All values below are estimates from a machine-learned model of what the named method would give, not calculations or measurements. Some random noise has been added.

Based on ML-estimated r2SCAN, the segregation energy (energy change on moving the dopant from inside the semiconductor to its most stable interface site) for a single Sc interstitial at the buried interface of amorphous SiO1.22N0.52-covered Si(001) (remark: an idealized interface; a learned potential made the glass) is estimated at -1.63 eV.
According to ML-estimated r2SCAN, the work of separation for an interface holding an amount of B equivalent to 0.88 ML between Rh(111) and TiSi(110) (FeB structure) (remark: not checked against measurements) equals 3.42 J/m².
For rutile-type RuO2(110) covered first with Al impurities at 1.3e15 cm⁻² and then with Ni(001) (remark: not checked against measurements), the ML-estimated r2SCAN work of separation after relaxation is 3.30 J/m2.
For the Au_i defect at the interface of Si(001) with an overlayer of alpha-FeSi2 (remark: an idealized interface), the dopant segregation energy (positive if the dopant prefers the semiconductor interior to every interface site) expected from ML-estimated r2SCAN is -2.0 eV.
We report the ML-estimated r2SCAN+rVV10 separation energy per unit area (after relaxation, impurity kept on the side that minimizes the energy) for TiN(001) in contact with Si-ended V3Si(111) (A15 structure) across an interface containing 1.1e15 H atoms per square centimetre (remark: this method has passed no lab check, and failed one on pairs that react) as 1.3 J/m².
If you need the separation energy per unit area (after relaxation, impurity kept on the side that minimizes the energy) for an overlayer of Sn(100) on Fe2P-type Pd2Si(10-11) with 2.3 atoms/nm² of C at the buried interface (remark: this method has passed no lab check, and failed one on pairs that react), ML-estimated r2SCAN+rVV10 gives 1.87 J/m2.
